A fitted model's guesses for known or invented materials (not simulated directly)

Task: estimate the ML-r²SCAN+rVV10 with HSE06 band edges result for an orthorhombic calcium chloride (010)/cubic nickel oxide (100) stack.
Answer: barrier height for holes going from CaCl$_{2}$ to NiO -2.3 eV

Q: What does ML-r²SCAN+rVV10 with HSE06 band edges give for a cubic potassium chloride (100)/rhombohedral Ge$_{4}$As$_{2}$Te$_{7}$(0001) stack?
A: The barrier height for holes going from KCl to Ge$_{4}$As$_{2}$Te$_{7}$ is -2.8 eV.

Task: estimate the ML-r²SCAN+rVV10 with HSE06 band edges result for I4/mmm Ba2ZrO4(001) on Pm-3m PbTiO3(110).
Answer: barrier height for holes going from Ba$_{2}$ZrO$_{4}$ to PbTiO$_{3}$ 0.0 eV

Task: estimate the ML-r²SCAN+rVV10 with HSE06 band edges result for a trigonal CaCd$_{2}$P$_{2}$(0001)/hexagonal zinc oxide (10$\bar{1}$0) stack.
Answer: barrier height for holes going from CaCd$_{2}$P$_{2}$ to ZnO 1.8 eV